{"formula": "orthorhombic AlHf₃C", "sg": "#63", "case": "(010) slab", "xc": "ML-r2SCAN meta-GGA", "ΔE_F* (r2SCAN) [eV]": -2.7}
{"formula": "MgAuSeCl", "sg": "Pmc21", "xc": "ML-HSEsol", "remark": "without LO-TO splitting", "ω_max(Γ) [cm⁻¹]": 342}
{"formula": "Fr3Tl2Cl9", "sg": "R-3c", "case": "(10-11) surface, from the bulk band edges", "xc": "ML-r2SCAN+rVV10", "ionization potential [eV]": 7.4}
{"formula": "cubic aluminum arsenide", "sg": "#216", "case": "(110) slab", "xc": "an ML model of the study of adsorption in HSE06+D4 (starting from r2SCAN's structures)", "HSE06+D4 adsorption energy of oxygen [eV]": 0.4}